- Ti<sub>2</sub>GaC(0001) with a LuIr<sub>2</sub>(111) overlayer: ML-r²SCAN+rVV10 (remark: this method failed a lab check) work of separation 5.56 J/m²
- Ru(10-10) with an YZn(110) overlayer, coincidence cell 3: ML-r²SCAN+rVV10 (remark: this method failed a lab check) work of separation 4.09 J/m²